Estimates, from a fitted model

# ML-estimated phonon thermal conductivity [W/(m K)]; ML-estimated modulus of rigidity [GPa]; ML-estimated bulk modulus [gigapascals]
FeCoSb6, 3.8 56 90
NbInRu$_2$, 5.7 116 240
CdCo2MgSe5, 3.6 20.9 60
PrAgGe (P63/mmc), 3.4 43.1 80
As$_2$Pd$_{0.96}$Mn$_{0.04}$O$_6$, 16 78 150
Li$_{0.9}$GaZn$_{0.1}$Se$_2$, 6.1 19.8 44
Hf$_2$SiS$_6$, 3.3 22.9 36
MgSb, 1.8 23.4 42